# Machine-learning estimates

Y3(BO3)Se3 in P-1, no. 2, at 300 K; ML-r2SCAN; median mean free path (MFP) of heat-conducting phonons: 20.8 nm
yttrium disulfide (YS2) in P2_1/c, no. 14, at 300 K; ML-r2SCAN; median mean free path (MFP) of heat-conducting phonons: 15.1 nm
ScAl7InGa7Se3S21 in C2, no. 5, at 300 K; ML-r2SCAN+rVV10; median mean free path (MFP) of heat-conducting phonons: 106 nm
SrB4O6F2 in P-1, at 300 K; ML-r2SCAN; median mean free path (MFP) of heat-conducting phonons: 2.31 nm
AgMnV2O7 in C2, no. 5, at 300 K; ML-r2SCAN+U; median mean free path (MFP) of heat-conducting phonons: 1.30 nm
In2MoO4(SeO3) in P2_1, no. 4, at 300 K; ML-r2SCAN; median mean free path (MFP) of heat-conducting phonons: 16.8 nm
calcium cyanamide (CaCN2) in Pnma, no. 62, at 300 K; ML-r2SCAN; median mean free path (MFP) of heat-conducting phonons: 15.2 nm
CaGd2Be3TeO10 in Cm, no. 8, at 300 K; ML-r2SCAN; median mean free path (MFP) of heat-conducting phonons: 45 nm
vanadium(III) phosphate (VPO4) in Cmcm, no. 63, at 300 K; ML-r2SCAN+U; median mean free path (MFP) of heat-conducting phonons: 48 nm
FeTi2O6 in C2/m, at 300 K; ML-r2SCAN+U; median mean free path (MFP) of heat-conducting phonons: 19.4 nm
Zn2(SeO3)(SeO4) in P-1, no. 2, at 300 K; ML-r2SCAN; median mean free path (MFP) of heat-conducting phonons: 16.4 nm
Sr5Au2O8 in I4/mmm, no. 139, at 300 K; ML-r2SCAN; median mean free path (MFP) of heat-conducting phonons: 21.9 nm